Machine-learning estimates, not calculations

According to ML-estimated r2SCAN+rVV10, L12 VRh3(110) on top of α-Ti3SiC2(0001) has a work of separation W_sep of 5.48 J m⁻².
At the ML-estimated r2SCAN+rVV10 level, CuAu(101) on Sn-terminated SrSnO3(010) (remark: this method failed a lab check: a work of adhesion's change between two substrates) shows a work of separation W_sep of 1.3 J m⁻².
At the ML-estimated r2SCAN+rVV10 level, R-3m Ba3V2O8(0001) on R-3m Ba3As2O8(0001) shows a work of separation W_sep of 1.37 J m⁻².
According to ML-estimated r2SCAN+rVV10, orthorhombic ScAlO3(100) on top of tetragonal HfO2(100) has a work of separation W_sep of 2.35 J m⁻².